Surrogate-model predictions

SrCl2(110)/BaPbO3(001) stack / ML-predicted r2SCAN+rVV10 / work per unit area to separate the interface into two free surfaces: 0.71 J/m^2